A machine-learned model estimated all of the following values to approximate the stated functional; they are not calculations or measurements. Some random noise has been added.

Note that the ML-estimated r2SCAN+rVV10 relaxed separation work for Au(111)/FeSi-type RhSi(001) with 13.7 atoms/nm² of B between film and substrate (remark: this method has passed no lab check, and failed one on pairs that react) is 1.48 J/m2.
The ML-estimated r2SCAN+rVV10 result for the work of separation of Na(110) in contact with N-ended TaN(11-21) (ε-TaN structure) across an interface containing an amount of P equivalent to 0.50 ML (remark: this method has passed no lab check, and failed one on pairs that react) is about 1.4 J/m².
The value we adopt for the ML-estimated r2SCAN+rVV10 separation energy per unit area (after relaxation, impurity kept on the side that minimizes the energy) of the interface between Mo(110) and FeSi-type CoSi(110) containing 13.5 atoms/nm² of S (remark: this method has passed no lab check, and failed one on pairs that react) is 1.69 J/m2.
The ML-estimated r2SCAN functional places the relaxed work of separation for Fe(110) deposited over 9.6 atoms of Mn per square nanometre on Zr-ended aluminium diboride-type ZrB2(0001) (remark: not checked against measurements) at 4.8 J/m².
Next is the Pd(111)/HfO2(110) (polar orthorhombic hafnia structure) interface after the addition of 2.7 H atoms per square nanometre (remark: this method failed a lab check: a work of adhesion's change between two substrates), where ML-estimated r2SCAN+rVV10 puts the impurity-modified work of separation at 1.6 J/m².
The ML-estimated r2SCAN+rVV10 prediction for the relaxed work of separation (impurity left on the energetically preferred surface) of the Ta(110)/SrF2(111) (fluorite structure) stack with 2/3 ML of F between the layers (remark: this method failed a lab check: a work of adhesion's change between two substrates) is about 0.7 J/m2.
Checked the ML-estimated r2SCAN relaxed work of separation for the Au(111)-on-TiSi(001) (FeB structure) interface carrying 6.4 atoms/nm² of F (remark: not checked against measurements) and got about 0.6 J/m².
Applied to the In(101)-on-cubic perovskite-type SrMoO3(110) interface carrying 7.2 atoms of O per square nanometre (remark: this method has passed no lab check, and failed one on pairs that react), ML-estimated r2SCAN+rVV10 gives the relaxed film-substrate work of separation as about 1.8 J/m².
Method: ML-estimated r2SCAN; property: work of separation (relaxed separated slabs minus the joined interface, per unit area, with the impurity on its preferred side); structure: a film of Zn(0001) on β-gallia-type Ga2O3(100) with O impurities at 1.0e15 cm⁻² at the interface (remark: not checked against measurements); value: 0.97 J/m².
The ML-estimated r2SCAN+rVV10 number for the relaxed separation work (lower of the values for leaving the impurity on the film or on the substrate) of B-ended W2B(001) (CuAl2 structure) covered first with 8.9 atoms/nm² of H and then with Tl(0001) (remark: this method has passed no lab check, and failed one on pairs that react) is 0.9 J/m².
For the Y(0001)-on-rock salt-type HfC(001) interface carrying a sheet density of 8.4e14 B atoms per cm² (remark: not checked against measurements), the ML-estimated r2SCAN film-substrate work of separation (including relaxation, with the impurity remaining on the surface where it is more stable) is 2.47 J/m².
In the case of the Pd(001)-on-Pd-ended delafossite-type PdCoO2(0001) interface carrying 2/3 ML of N (remark: not checked against measurements), the separation energy per unit area (after relaxation, impurity kept on the side that minimizes the energy) from ML-estimated r2SCAN is 2.0 J/m².
Q: What is the ML-estimated r2SCAN relaxed film-substrate work of separation for Sb(0001)/Si-ended FeSi-type CoSi(111) with 1.22 ML of O between film and substrate (remark: not checked against measurements)? A: about 0.51 J/m².
Here the film-substrate work of separation (including relaxation, with the impurity remaining on the surface where it is more stable) for the Au(001)/NaF(001) (rock salt structure) interface after the addition of 5.7 atoms/nm² of H (remark: this method failed a lab check: a work of adhesion's change between two substrates) is given by ML-estimated r2SCAN+rVV10 as about 0.36 J/m2.
Estimated work of separation (relaxed, with the impurity staying on whichever surface gives the lower energy) for the NiAl(110)/Y-ended YB2(11-21) (aluminium diboride structure) stack with S at 0.29 monolayer coverage between the layers (remark: not checked against measurements) (ML-estimated r2SCAN): 0.7 J/m².
For reference, the ML-estimated r2SCAN+rVV10 relaxed film-substrate work of separation for the In(101)/BaWO4(001) (scheelite structure) junction incorporating S at 1/3 monolayer coverage (remark: this method failed a lab check: a work of adhesion's change between two substrates) is 0.29 J/m2.
With the ML-estimated r2SCAN functional, the relaxed separation energy per unit area for the Au(111)-on-zircon-type YVO4(100) interface carrying B at a coverage of 0.92 ML (remark: not checked against measurements) works out to 0.4 J/m².
